Rough figures, taken from calculations and perturbed at random.

For the binding energy of the complex for neutral pair from neutral constituents (positive = bound) for B on Si's site next to B on Si's site in α-quartz SiO2 (P3221) (remark: the host may rearrange around B_Si–B_Si(0)), the approximate HSE06 value is 2.42 eV.
System: the S–H complex ($\mathrm{S_{N}}$–$\mathrm{H_{i}}$) in GaN; functional: approximate HSE06; binding energy of the complex for neutral pair from neutral constituents (positive = bound): 1.34 eV.
For the Mg–Be complex ($\mathrm{Mg_{Ga}}$–$\mathrm{Be_{i}}$) in GaN, the approximate HSE06 binding energy of the complex for neutral pair from neutral constituents (positive = bound) is 3.8 eV.
For the H–H complex ($\mathrm{H_{i}}$–$\mathrm{H_{i}}$) in tetragonal ZrSiO$_{4}$ (I4$_{1}$/amd, no. 141), approximate HSE06 gives the binding energy of the complex for neutral pair from neutral constituents (positive = bound) as 3.5 eV.
Within approximate HSE06, the binding energy of the complex for neutral pair from neutral constituents (positive = bound) for the Mn–F complex ($\mathrm{Mn_{Ga}}$–$\mathrm{F_{i}}$) in GaN (remark: Mn_Ga–F_i can rearrange into a lower defect; F_i can rearrange into a lower defect) comes to about 1.9 eV.
Next is the F–Sc complex ($\mathrm{F_{C}}$–$\mathrm{Sc_{Si}}$) in 4H-SiC (P6$_{3}$mc, no. 186), where approximate HSE06 puts the binding energy of the complex for neutral pair from neutral constituents (positive = bound) at 4.61 eV.
Here the binding energy of the complex for neutral pair from neutral constituents (positive = bound) for the Te–Te complex ($\mathrm{Te_{As}}$–$\mathrm{Te_{As}}$) in AlAs (remark: the host may rearrange around Te_As–Te_As(0)) is given by approximate HSE06 as 0.07 eV.
For the binding energy of the complex for neutral pair from neutral constituents (positive = bound) for the Sb–O complex ($\mathrm{Sb_{Si}}$–$\mathrm{O_{i}}$) in Si, the approximate HSE06 value is 0.0 eV.
Note that the approximate HSE06 binding energy of the complex for neutral pair from neutral constituents (positive = bound) for the Li–F complex ($\mathrm{Li_{Ga}}$–$\mathrm{F_{i}}$) in GaN (remark: Li_Ga–F_i(0) can rearrange into a lower defect; Li_Ga–F_i can rearrange into a lower defect; F_i can rearrange into a lower defect) is about 2.3 eV.
